Task: estimate the ML-r2SCAN+rVV10 result for a neutral Te vacancy in Li2AgTaTe4 (space group P-42m) (Te-rich).
Answer: E_form 2.96 eV